formula	symmetry	theory	γ<sub>surf</sub> [J/m^2]
hexagonal RhZnGd<sub>2</sub>Ca<sub>3</sub>(21-30)	P6<sub>3</sub>/mmc	ML-r2SCAN meta-GGA	0.70